Approximate values: calculated results with some random noise added.

For reference, the approximate HSE06 binding energy Eb (Fermi level in the middle of the gap, positive if bound) for the (Y_Hf + Y_Hf) complex in hafnon (hafnium(IV) silicate) is -0.51 eV.
This section concerns the amorphous Hf2Y2O7–InP interface (remark: a learned potential made the glass; this method failed its lab check), whose conduction band offset (Hf2Y2O7 relative to InP) in approximate r2SCAN with hybrid band edges is 2.68 eV.
The entry for V_Ni-mediated Ag_Ni diffusion in fcc nickel (Fm-3m) records the approximate r²SCAN activation energy for diffusion as 2.2 eV.
For S on O's site next to Sc on Hf's site in monoclinic HfO2 (P21/c) (remark: S_O–Sc_Hf(+5) may not be converged; a level of S_O–Sc_Hf may be missing), the metastable (5+/4+) defect level below the bottom of the conduction band at the approximate HSE06 level of theory is 3.6 eV.
